# Learned estimates of DFT results for possibly hypothetical materials

According to ML-SCAN, Hf3 N28 O12 V12 Zr9 (space group P-1, No. 2) has an estimated bandgap of 1.02 eV. According to ML-DFT (r2SCAN), I1 O12 Sb1 Te2 (space group P-1, No. 2) has an electron band mass of 0.48 m_e.